Estimates from a network trained on simulations

ML-r²SCAN+rVV10 run on Be3AlAsTe3(10-12) surface (P3m1, trigonal) finished: E_surf = 0.7 J/m^2
ML-r²SCAN run on LuPtIrAu (Pmmm) finished: bulk modulus K = 194 GPa